Surrogate-model predictions

Calculations on C at a site normally held by N immediately neighbouring Ag occupying one Ga site in wurtzite GaN (P63mc) with ML-predicted HSE06 (remark: shallow levels aren't counted) yield a distance of the -1/-2 level below the conduction band of 1.44 eV.